| Formula | Method | Remark | n-SBH [eV] |
|---|---|---|---|
| monolayer SnSe on Ag(110) | ML-r2SCAN+rVV10 with HSE06 band edges | this method failed a lab check | 0.58 |
| MoSe2 monolayer contacted by Tl(0001) | ML-r2SCAN+rVV10 with HSE06 band edges | this method failed a lab check | 0.36 |
| BiOCl monolayer contacted by VN(100) | ML-r2SCAN+rVV10 with HSE06 band edges | this method failed a lab check | -0.39 |
| ZrNCl monolayer contacted by Pt(110) | ML-r2SCAN+rVV10 with HSE06 band edges | this method failed a lab check | 0.20 |
| BiOI monolayer contacted by Ta(110) | ML-r2SCAN+rVV10 with HSE06 band edges | this method failed a lab check | -0.63 |
| HfS2 monolayer contacted by Os(10-10) | ML-r2SCAN+rVV10 with HSE06 band edges | this method failed a lab check | 0.56 |
| HfS2 monolayer contacted by Ni(100) | ML-r2SCAN+rVV10 with HSE06 band edges | this method failed a lab check | 0.43 |
| BiOI monolayer contacted by CuZn(110) | ML-r2SCAN+rVV10 with HSE06 band edges | this method failed a lab check | -0.32 |